Rough figures, taken from calculations and perturbed at random

| compound | symmetry | system | method | remark | result |
|---|---|---|---|---|---|
| monoclinic HfO2 | P21/c | In on Hf's site next to Zr on Hf's site | approximate hybrid DFT (HSE06) | - | transition level above valence band (+1/0) 0.39 eV |
| beta-Ga2O3 | - | vacancy-beryllium pair (V_Ga–Be_Ga) | approximate hybrid DFT (HSE06) | Be_Ga–v_Ga(-4) may not be converged; Be_Ga–v_Ga can rearrange into a lower defect; v_Ga can rearrange into a lower defect | binding energy (positive if they attract) (Fermi level at the conduction band's bottom) -0.8 eV |
| ZrO2 | P21/c | Cr migration by the interstitial mechanism, monoclinic, charge +3, unpaired electrons: 3 | approximate DFT (r2SCAN) | - | migration barrier (along [1 0 1]) 1.89 eV |
| ZrHfO4 | Pc | oxygen-fluorine pair (O_i–F_O), compositionally ordered alloy | approximate hybrid DFT (HSE06) | the host may rearrange around F_O–O_i(+2) | binding energy (positive if they attract) (F_O(+1) + O_i(+1) → F_O–O_i(+2)) 0.06 eV |
| α-Al2O3 | R-3c | Ge on Al's site next to Hf on Al's site | approximate hybrid DFT (HSE06) | - | transition level above valence band (0/-1) 6.89 eV |